Values estimated by a neural network for materials that may not exist.

RhFeSe (space group P-3m1) | ML-r2SCAN+rVV10 | G: 27 GPa
argyrodite-type TiAg8S6, N dopant on a S site (N_S) | ML-HSE06 (remark: further charges may be stable) | charge-state transition level (0/+) referenced to the VBM: 0.1 eV
ThTe(110) (Pm-3m)/LaAlO3(110) (Pm-3m) junction | ML-r2SCAN+rVV10 (remark: this method failed a lab check) | work of separation per unit area: 1.6 J/m^2
β-Al1.5Ga0.5O3/β-Al1.25In0.25Ga0.5O3 interface (substrate: β-Al0.25In0.25Ga1.5O3(010)) | an ML model of a dielectric-dependent hybrid+SOC (remark: this method failed a lab check) | conduction band offset E_c(β-Al1.25In0.25Ga0.5O3) − E_c(β-Al1.5Ga0.5O3): -0.7 eV